A fitted model's guesses for materials that may not exist (not first-principles results):

P63mc CdS(0001)A on F-43m ZnTe(100)
functional: ML-r2SCAN+rVV10 with HSE06 band edges
valence offset (film less substrate): -1.26 eV

Fd-3m MgAl2O4(100) on I-42d CuInS2(110), fit 2
functional: ML-r2SCAN+rVV10 with HSE06 band edges
valence offset (film less substrate): -3.25 eV

orthorhombic LaCrO3(110) on cubic GaAs(110)
functional: ML-r2SCAN+rVV10 with HSE06 band edges
valence offset (film less substrate): -2.22 eV

Fm-3m BaSe(100) on Fm-3m NaBr(100)
functional: ML-r2SCAN+rVV10 with HSE06 band edges
valence offset (film less substrate): 1.84 eV

Fm-3m SrO(100) on F-43m ZnSe(110)
functional: ML-r2SCAN+rVV10 with HSE06 band edges
valence offset (film less substrate): -0.52 eV

cubic ZnS(110) on cubic Si(100)
functional: ML-r2SCAN+rVV10 with HSE06 band edges
valence offset (film less substrate): -1.62 eV

rhombohedral BiFeO3(11-20) on trigonal MgBr2(0001)
functional: ML-r2SCAN+rVV10 with HSE06 band edges
valence offset (film less substrate): 0.85 eV

rhombohedral La4Ti3O12(01-12) on tetragonal ZnAl2Se4(100)
functional: ML-r2SCAN+rVV10 with HSE06 band edges
valence offset (film less substrate): 1.23 eV

Pnnm CaCl2(100) on P63/mmc InGaO3(10-12)
functional: ML-r2SCAN+rVV10 with HSE06 band edges
valence offset (film less substrate): 0.64 eV

tetragonal PrOI(001) on tetragonal MgSb2O6(100), coincidence cell 2
functional: ML-r2SCAN+rVV10 with HSE06 band edges
remark: 4f levels left out
valence offset (film less substrate): 2.60 eV

orthorhombic CsO(011) on cubic BaSnO3(110)
functional: ML-r2SCAN+rVV10 with HSE06 band edges
valence offset (film less substrate): 2.43 eV

cubic CeO2(110) on tetragonal SrO2(001)
functional: ML-r2SCAN+rVV10 with HSE06 band edges
valence offset (film less substrate): -0.64 eV